Q: What does ML-DFT (r2SCAN) give for tetragonal ordered HfRu2Sn0.5Ge0.5 (P4/mmm, No. 123)?
A: The ΔHf is -0.67 eV/atom.

Task: estimate the ML-r²SCAN+D3 result for a-GaGeSbSe (atomic ratio Ga:Ge:Sb:Se = 20:9:22:49) (remark: a learned potential made the glass).
Answer: formation energy per atom (ΔEf) -0.31 eV/atom